# Estimates from a network trained on simulations for materials that may not exist

ML-r2SCAN+rVV10 with HSE06 band edges predicts that the paraelectric BaAl₂O₄(101̄0)/PdTiO₃(0001) (R3̄) heterointerface, lattice match 2 has a valence band step from PdTiO₃ to BaAl₂O₄ of -1.0 eV.